Machine-learning estimates, not calculations

## bcc K(110)/tetragonal Ba3SiO5(112) interface
surrogate r²SCAN+rVV10 results
remark: this method failed a lab check: work of separation
ideal work of separation: 0.5 J/m²

## delafossite CuCrO2(1-102)/tetragonal PbTiO3(210) interface
surrogate r²SCAN+rVV10 results
ideal work of separation: 1.36 J/m²

## Cmcm YGe3(010) on Fm-3m Pt(110)
surrogate r²SCAN+rVV10 results
ideal work of separation: 5.07 J/m²

## cubic LiZn(111)/tetragonal MoO2(101) interface
surrogate r²SCAN+rVV10 results
ideal work of separation: 2.05 J/m²

## trigonal Ag2F(01-11)/fcc Au(111) interface
surrogate r²SCAN+rVV10 results
ideal work of separation: 1.63 J/m²

## rhombohedral SnSb2Te4(0001)/rhombohedral CaCN2(01-12) interface
surrogate r²SCAN+rVV10 results
ideal work of separation: 0.31 J/m²

## orthorhombic BaCu2Se2(001)/rhombohedral ZnGeO3(0001) interface
surrogate r²SCAN+rVV10 results
ideal work of separation: 0.97 J/m²

## bcc W(100)/cubic Cu3TaS4(100) interface
surrogate r²SCAN+rVV10 results
remark: this method failed a lab check: work of separation
ideal work of separation: 2.47 J/m²

## cubic LaZn(100)/fcc Pd(111) interface
surrogate r²SCAN+rVV10 results
ideal work of separation: 4.12 J/m²

## tetragonal VNi3(001)/fcc Au(110) interface
surrogate r²SCAN+rVV10 results
ideal work of separation: 3.39 J/m²

## orthorhombic CrB(010)/monoclinic CuAl(10-1) interface
surrogate r²SCAN+rVV10 results
ideal work of separation: 4.14 J/m²

## cubic NbO(100)/tetragonal Na2HgO2(001) interface
surrogate r²SCAN+rVV10 results
remark: this method failed a lab check: work of separation
ideal work of separation: 3.63 J/m²

## fcc Al(110)/hexagonal PbI2(0001) [4H polytype] interface
surrogate r²SCAN+rVV10 results
remark: this method failed a lab check: work of separation
ideal work of separation: 0.29 J/m²

## tetragonal SrS2(112)/rock-salt NiO(100) interface
surrogate r²SCAN+rVV10 results
ideal work of separation: 1.1 J/m²

## hexagonal LiPd(10-10)/orthorhombic SrCaSi(001) interface
surrogate r²SCAN+rVV10 results
remark: this method failed a lab check: work of separation
ideal work of separation: 2.23 J/m²

## orthorhombic V3B4(110)/C15 YNi2(111) interface
surrogate r²SCAN+rVV10 results
ideal work of separation: 3.75 J/m²

## cubic VN(100)/cubic CsF(100) interface
surrogate r²SCAN+rVV10 results
remark: this method failed a lab check: work of separation
ideal work of separation: 0.62 J/m²

## fcc Al(110)/cubic CuBr(110) interface
surrogate r²SCAN+rVV10 results
remark: this method failed a lab check: work of separation
ideal work of separation: 1 J/m²

## orthorhombic HfSi2(010)/rock-salt LuN(100) interface
surrogate r²SCAN+rVV10 results
remark: this method failed a lab check: work of separation
ideal work of separation: 1.67 J/m²

## hexagonal BaAg5(10-10)/rhombohedral RbHoS2(10-14) interface
surrogate r²SCAN+rVV10 results
remark: this method failed a lab check: work of separation
ideal work of separation: 0.91 J/m²

## P63/m Ti3Se4(11-20) on P63/m Nb3Se4(11-20)
surrogate r²SCAN+rVV10 results
ideal work of separation: 1.7 J/m²

## tetragonal WSi2(001)/cubic LaMg2(111) interface
surrogate r²SCAN+rVV10 results
ideal work of separation: 3.16 J/m²

## I4/mmm In(101) on Pnma CaZrO3(001)
surrogate r²SCAN+rVV10 results
remark: this method failed a lab check: work of separation
ideal work of separation: 0.62 J/m²

## hexagonal Ti(0001)/cubic YH2(110) interface
surrogate r²SCAN+rVV10 results
ideal work of separation: 2.35 J/m²

## cubic HfN(100)/rhombohedral TlBiTe2(0001) interface
surrogate r²SCAN+rVV10 results
remark: this method failed a lab check: work of separation
ideal work of separation: 0.6 J/m²

## orthorhombic Ag3Sn(100)/tetragonal Zr2Ni(110) interface
surrogate r²SCAN+rVV10 results
ideal work of separation: 2.71 J/m²

## monoclinic Co2Al9(001)/monoclinic BiSe2(10-1) interface
surrogate r²SCAN+rVV10 results
remark: this method failed a lab check: work of separation
ideal work of separation: 1.76 J/m²

## bcc Ta(100)/4H SiC(11-20) interface
surrogate r²SCAN+rVV10 results
remark: this method failed a lab check: work of separation
ideal work of separation: 3.69 J/m²

## monoclinic PrCuS2(001)/orthorhombic Ag2BaSnS4(001) interface
surrogate r²SCAN+rVV10 results
ideal work of separation: 0.83 J/m²

## Pm-3m VRh3(100) on Pm-3m TmIn3(110)
surrogate r²SCAN+rVV10 results
ideal work of separation: 3.43 J/m²

## tetragonal Rb2CaH4(001)/orthorhombic Si2CN4(100) interface
surrogate r²SCAN+rVV10 results
ideal work of separation: 0.98 J/m²

## P63/mmc Re(10-11) on Pm-3m RbAu(110)
surrogate r²SCAN+rVV10 results
remark: this method failed a lab check: work of separation
ideal work of separation: 1.66 J/m²